Y3AgGeSe7 (P63) was studied in ML-r2SCAN+rVV10, where its magnetic moment equals 0.000 μB/atom.
Within ML-DFT (r2SCAN), HfTi3C4 (Fd-3m) is found to have a magnetic moment of 0.000 μB/atom.
Co3B7O14 (Cc) was studied in ML-r2SCAN+U, where its magnetic moment equals 0.001 μB/atom.
Sr2BiSbO6 (C2/m) was studied in ML-r2SCAN+rVV10, where its magnetic moment equals 0.000 μB/atom.
Within ML-DFT (r2SCAN), Hf3TiInN2 (Cmmm) is found to have a magnetic moment of 0.000 μB/atom.
Within ML-DFT (r2SCAN), CaZrH2W4S9 (P2_1) is found to have a magnetic moment of 0.000 μB/atom.
Within ML-DFT (r2SCAN), K6Y6Te3H13 (F-43m) is found to have a magnetic moment of 0.001 μB/atom.
Within ML-HSE06+D3, Cs2SbAs2 (Fmmm) is found to have a magnetic moment of 0.000 μB/atom.
Within ML-DFT-PBEsol, Y2Mg2Ge3 (C2/m) is found to have a magnetic moment of 0.000 μB/atom.
Cs6TlMg5Br18 (P-1) was studied in ML-r2SCAN+rVV10, where its magnetic moment equals 0.000 μB/atom.
Tl4AlBr3Cl4 (P6_3) was studied in ML-r2SCAN+rVV10, where its magnetic moment equals 0.000 μB/atom.
ScF3 (Cmcm) was studied in ML-DFT (r2SCAN), where its magnetic moment equals 0.000 μB/atom.
TmFeSi (P-6m2) was studied in ML-DFT (r2SCAN) (remark: 4f moments left out), where its magnetic moment equals 0.000 μB/atom.
Within ML-r2SCAN+rVV10, Rb7NiSb24Se48 (Cm) is found to have a magnetic moment of 0.002 μB/atom.
Within ML-DFT (r2SCAN), Na4InRh3O8 (R-3m) is found to have a magnetic moment of 0.000 μB/atom.
Y2AgH3 (P4/nmm) was studied in ML-DFT (r2SCAN), where its magnetic moment equals 0.000 μB/atom.